crystal, symmetry, system, method, remark, ionisation energy [eV]
triclinic CsPPbNO6(112) surface, P-1, -, ML-r²SCAN, -, 6.2
K2Ta4O11, C2/c, (10-2) surface, ML-r²SCAN, -, 6.3
monoclinic Rb2Cu2MgI6(101) surface, P21/m, -, ML-r²SCAN+rVV10, -, 4.6
monoclinic SnP7(010) surface, P21/c, -, ML-r²SCAN, -, 5.1
monoclinic K2Li8ZrSe7(201) surface, C2/m, -, ML-r²SCAN, -, 4.3
orthorhombic Mg5Zn2O7(110) surface, Cmc21, -, ML-r²SCAN, -, 5.9
tetragonal Pr2Ti2O5S2(111) surface, I4/mmm, -, ML-r²SCAN, 4f levels left out, 5.5
orthorhombic AlSb(010) surface, Pbam, -, ML-r²SCAN+rVV10, -, 5.1
monoclinic Cu2Hg3Ga2Te2Cl6(010) surface, C2/c, -, ML-r²SCAN, -, 5.6
triclinic Hf2TiO6(-111) surface, P-1, -, ML-r²SCAN, -, 7.2
tetragonal MgMoF8(111) surface, P4/mcc, -, ML-r²SCAN+rVV10, -, 9.8
orthorhombic ZnAl2GeAs4(010) surface, Pmn21, -, ML-r²SCAN, -, 5.2